ThSn2O6 has an ML-estimated enthalpy of formation from the elements of -2.82 eV/atom at room temperature.

The ML-estimated volume per atom of SrPuS3 is 24.2 Å³.

For Y₂.₉₇Th₀.₀₃Fe₅O₁₂, the room-temperature ML-estimated average atomic volume is 11.84 Å³.